Estimates, from a fitted model

# ML-estimated a-axis length [Å]; ML-estimated Debye temperature [K]; ML-estimated bulk modulus [GPa]
cubic NiS<sub>0.9</sub>Se<sub>1.1</sub> (space group No. 205) is 6.038 340 90
cubic Nb<sub>1.6</sub>Mo<sub>0.4</sub> (space group No. 229) is 3.316 290 190
tetragonal Hf<sub>2</sub>TiOs<sub>5</sub>Tl<sub>2</sub> (space group No. 127) is 7.29 260 210
Nd4MgGe (space group F-43m) is 9.60 200 46
trigonal NaSmCu<sub>2</sub>P<sub>2</sub> (space group No. 164) is 3.991 320 71
rhombohedral Tl<sub>0.3968</sub>K<sub>0.5952</sub>Lu<sub>1.096</sub>Gd<sub>0.03</sub>S<sub>2</sub> (space group No. 166) is 4.524 230 50
K6TeO6 (space group R-3) is 9.98 290 40
cubic AlOs<sub>2</sub>W (space group No. 225) is 5.403 360 320
Cs2YAgH6 (space group Fm-3m) is 8.27 210 23
rhombohedral Nb<sub>6</sub>Nd<sub>14</sub>Rb<sub>3</sub>O<sub>36</sub> (space group No. 167) is 9.09 390 110
tetragonal PrNiGa<sub>2</sub> (space group No. 76) is 4.395 290 90
GeZr2 (space group I4/mmm) is 6.073 400 120
Rb2CaP4O12 (space group P4/nbm) is 9.29 370 39
PrAl8Si0.92Au4.08 (space group P4/mmm) is 4.972 310 110
hexagonal RuCoB (space group No. 189) is 5.794 510 280
Ce7Ni1.75Ge6.25In6 (space group P6/m) is 8.09 230 71